Estimates for ideal, clean interfaces

surrogate r2SCAN+rVV10 predicts that the cubic LaZn(110)/monoclinic scandium tantalate (110) interface (remark: this method failed a lab check: work of separation) has a work per unit area to separate the interface into two free surfaces of 1.94 J/m2.

surrogate r2SCAN+rVV10 predicts that the D03-ordered triiron aluminide (100)/pyrite copper disulfide (100) interface has a work per unit area to separate the interface into two free surfaces of 3.99 J/m2.

surrogate r2SCAN+rVV10 gives Pbcn W2C(111) on Pm-3m LaZn(100) a work per unit area to separate the interface into two free surfaces of 3.36 J/m2.

surrogate r2SCAN+rVV10 gives the cubic pyrochlore calcium pyroniobate (110)/cubic ceria(110) interface a work per unit area to separate the interface into two free surfaces of 1.36 J/m2.

surrogate r2SCAN+rVV10 predicts that the tetragonal BST50(100) [perovskite (110)]/tetragonal Si3Ge(112) [diamond structure (110)] interface has a work per unit area to separate the interface into two free surfaces of 1.89 J/m2.

surrogate r2SCAN+rVV10 predicts that Cmcm YGe(010) on Cmce Ga(111) has a work per unit area to separate the interface into two free surfaces of 1.98 J/m2.

surrogate r2SCAN+rVV10 gives P-3m1 SiTe2(10-10) on P63/mmc SrAgP(0001) (remark: this method failed a lab check: work of separation) a work per unit area to separate the interface into two free surfaces of 1.13 J/m2.

surrogate r2SCAN+rVV10 predicts that the Pu2C3-type yttrium sesquicarbide (100)/tetragonal PZT 50/50 (110) [perovskite (100)] interface (remark: this method failed a lab check: work of separation) has a work per unit area to separate the interface into two free surfaces of 2.12 J/m2.

surrogate r2SCAN+rVV10 gives Fd-3m C(100) on Fm-3m CaF2(110) a work per unit area to separate the interface into two free surfaces of 0.59 J/m2.

surrogate r2SCAN+rVV10 gives the hexagonal molybdenum disulfide (0001)/cubic aluminum arsenide (111)A interface a work per unit area to separate the interface into two free surfaces of 0.36 J/m2.

surrogate r2SCAN+rVV10 gives the polar orthorhombic zirconia(100)/orthorhombic Ca3VN3(100) interface a work per unit area to separate the interface into two free surfaces of 1.41 J/m2.

surrogate r2SCAN+rVV10 gives the hexagonal hafnium(10-10)/cubic PtAl(100) interface a work per unit area to separate the interface into two free surfaces of 3.58 J/m2.

surrogate r2SCAN+rVV10 predicts that the cubic scandium trialuminide (100)/orthorhombic YGe3(010) interface has a work per unit area to separate the interface into two free surfaces of 2.95 J/m2.

surrogate r2SCAN+rVV10 predicts that nickel monoaluminide (110) bonded to lithium phosphate (010) (remark: this method failed a lab check: a work of adhesion's change between two substrates) has a reversible work per unit area to separate the interface into two free surfaces of 0.58 J/m2.

surrogate r2SCAN+rVV10 predicts that CuZn(110) bonded to calcium oxide (001) (remark: this method failed a lab check: a work of adhesion's change between two substrates) has a reversible work per unit area to separate the interface into two free surfaces of 0.87 J/m2.

surrogate r2SCAN+rVV10 gives the cubic zinc sulfide (110)/B2 thallium chloride (110) interface a work per unit area to separate the interface into two free surfaces of 0.64 J/m2.